Q: What does ML-r²SCAN+rVV10 with HSE06 band edges give for silicon carbide (110) [F$\bar{4}$3m]/barium fluoride (111)?
A: The valence band discontinuity ΔE$_v$ (positive if higher in SiC) is 5.02 eV.

Q: What does ML-r²SCAN+rVV10 with HSE06 band edges give for scandium phosphate (110)/rhombohedral lanthanum aluminate (01$\bar{1}$2), fit 3?
A: The valence band discontinuity ΔE$_v$ (positive if higher in ScPO$_4$) is -2.07 eV.